# Learned estimates of DFT results

Calculations on Al$_4$Ca$_3$La$_6$Y$_2$ in P4/mmm, No. 123 with ML-r2SCAN yield a plasma frequency of 2.01 eV.
Calculations on La5TiZn2Cu3Ni11 in Cmmm with ML-r2SCAN yield a plasma frequency of 2.72 eV.
With ML-r2SCAN, we obtain for Pd2Cu9 in P21/c a plasma frequency of 6.23 eV.
Calculations on NO$_2$Ta$_2$ in P$\bar{6}$, No. 174 with ML-r2SCAN yield a plasma frequency of 2.33 eV.
With ML-r2SCAN, we obtain for As$_4$Au$_3$Ca$_2$Ir in P$\bar{4}$m2, No. 115 a plasma frequency of 3.84 eV.
With ML-r2SCAN, we obtain for AuMgPdSb in F$\bar{4}$3m, No. 216 a plasma frequency of 5.35 eV.
Calculations on CCo$_3$Pt$_3$Si$_2$ in I$\bar{4}$m2, No. 119 with ML-r2SCAN yield a plasma frequency of 2.66 eV.
Calculations on Ca$_6$Ga$_9$Pt$_6$Rh$_4$ in Immm, No. 71 with ML-r2SCAN yield a plasma frequency of 3.22 eV.